compound & space group & case & method & remark & result \\
\hline
ScRu on AlGaSb₂(110) & - & - & ML-r²SCAN & - & specific interface energy γ_i -0.38 J m-2 \\
BaZrSe3 & P63 & - & ML-r²SCAN & - & shear modulus 18.2 GPa \\
VW₄Mo & P3̄m1, no. 164 & - & ML-HSE06 & - & predicted band-gap energy 0.00 eV \\
BaInO(BO₃) & Pnma, no. 62 & (101) face, from the bulk band edges & ML-HSE06 & - & ionization potential 6.36 eV \\
WO₃ (tungsten trioxide) & R3̄c, no. 167 & Liᵢ center & ML-HSE06 & further charges may be stable & (+/0) CTL above the VBM 2.50 eV \\
Ta₂O₅(100)–Pd(111) interface & - & - & ML-r²SCAN+rVV10 with HSE06 band edges & - & n-type Schottky barrier 1.12 eV \\
In0.25Ga0.75N/In0.0625Al0.0625Ga0.875N on AlN(0001) & - & - & ML-HSE06 + spin-orbit coupling & this method failed a lab check & valence band offset E_v(In₀.₂₅Ga₀.₇₅N) − E_v(In₀.₀₆₂₅Al₀.₀₆₂₅Ga₀.₈₇₅N) 0.29 eV \\
Pt₇Zn₃ & C2/m, no. 12 & - & ML-r²SCAN & - & bulk modulus K 228 GPa \\